Provenance: each value below was estimated by a machine-learned model emulating the named method, and none was calculated or measured. Some random noise has been added.

The ML-estimated r2SCAN+rVV10 number for the relaxed work of separation of the TiN (001)/α-cristobalite-type SiO2 (001) interface after the addition of S at an areal density of 6.3 nm^-2 (remark: this method failed a lab check: a work of adhesion's change between two substrates) is about 1.5 J/m2.
Note on P on O's site next to interstitial Li in cubic Sc2O3 (Ia-3): complex binding energy for neutral pair from neutral constituents (positive means attraction) with ML-estimated HSE06 hybrid DFT is 3.06 eV.
The value we adopt for the ML-estimated HSE06 hybrid DFT binding energy (positive if they attract) (between neutral defects) of the bromine-vacancy pair (Br$_{N}$–Va$_{N}$) in beta-silicon nitride is about 2.4 eV.
For the V (110)/LiTaO3 (10-10) interface after the addition of O at an areal density of 13.5 nm^-2 (remark: not checked against measurements), ML-estimated r2SCAN meta-GGA gives the work of separation (relaxed, with the impurity staying on whichever surface gives the lower energy) as 0.4 J/m2.
The segregation energy (energy change on moving the dopant from inside the semiconductor to its most stable interface site) for one Cl atom in an interstitial position located at the Si (110)/HfGe2 boundary (remark: an idealized interface), according to ML-estimated r2SCAN meta-GGA, is -3.3 eV.
Property: work of adhesion (energy per area to part the interface into relaxed surfaces, leaving the impurity where the energy is lower); system: Cu (001) on rock salt-type TaN (001) with S at 6.2 atoms per nm² between them (remark: this method has passed no lab check, and failed one on pairs that react); ML-estimated r2SCAN+rVV10 value: 1.3 J/m2.
Checked the ML-estimated HSE06 hybrid DFT association energy (neutral defects, positive means attraction) for N on Ge's site next to interstitial Li in zinc-blende SiGe (F-43m, an ordered alloy) and got 1.0 eV.
If you need the binding energy for neutral pair from neutral constituents (energy released on pairing) for interstitial Co next to interstitial Pt in HfZrO4 (Pc, an ordered alloy), ML-estimated HSE06 hybrid DFT gives 0.89 eV.
Our ML-estimated HSE06 hybrid DFT estimate of the binding energy Eb (neutral defects, energy cost of separating the pair) for Fe on Ti's site next to Si on O's site in rutile TiO2 (P42/mnm) is 1.5 eV.
If ML-estimated r2SCAN+rVV10 is used for TiN (001) in contact with polar orthorhombic hafnia-type ZrO2 (210) across an interface containing an amount of Cr equivalent to 1/3 ML (remark: this method failed a lab check: a work of adhesion's change between two substrates), the resulting film-substrate work of separation (including relaxation, with the impurity remaining on the surface where it is more stable) is about 2.00 J/m2.
